Approximate values: calculated results with some random noise added.

Within the approximate DFT-HSE06 approximation, the metastable (0/+) defect level below the bottom of the conduction band for interstitial H next to interstitial H in HfSiO4 (I41/amd) takes the value 5.40 eV.
Turning to a Ga atom occupying a Sn lattice site paired with a F atom occupying an O lattice site in α-stannous oxide, the approximate DFT-HSE06 metastable (+/2+) defect level below the bottom of the conduction band amounts to about 0.19 eV.
System: the O vacancy paired with a Zr atom occupying a La lattice site in A-lanthana; functional: approximate DFT-HSE06; metastable (0/+) defect level below the bottom of the conduction band: 0.66 eV.
Approximate DFT-HSE06 | a H interstitial paired with the Zr vacancy in zirconium orthosilicate (I4₁/amd) (remark: the host may rearrange around v_Zr–H_i(0)) | metastable (−/0) defect level below the bottom of the conduction band | 4.61 eV
When a N atom occupying an O lattice site paired with a Ge atom occupying a La lattice site in hexagonal lanthana is treated with approximate DFT-HSE06, the metastable (0/+) defect level below the bottom of the conduction band is 4.14 eV.
The approximate DFT-HSE06 prediction for the metastable (3+/4+) defect level below the bottom of the conduction band of N on O's site next to Ti on In's site in bixbyite In2O3 (Ia-3) is 2.64 eV.
In the approximate DFT-HSE06 description of a P atom occupying a Te lattice site paired with an As atom occupying a Te lattice site in zincblende cadmium telluride (F4̄3m) (remark: a lower state of As_Te–P_Te(+1) may be missing), the metastable (0/+) defect level below the bottom of the conduction band is about 1.44 eV.
Here the metastable (4+/5+) defect level below the bottom of the conduction band for a Hf atom occupying a Ga lattice site paired with a C atom occupying an O lattice site in β-gallium(III) oxide (remark: C_O–Hf_Ga(+5) may not be converged; the host may rearrange around C_O–Hf_Ga(+5)) is given by approximate DFT-HSE06 as about 2.2 eV.
Approximate DFT-HSE06 metastable (3+/4+) defect level below the bottom of the conduction band for a N atom occupying an O lattice site in monoclinic zirconium dioxide (P2₁/c): about 3.98 eV.
If you need the metastable (3−/2−) defect level below the bottom of the conduction band for Ge on Zr's site next to interstitial O in monoclinic ZrO2 (P21/c), approximate DFT-HSE06 gives 0.56 eV.
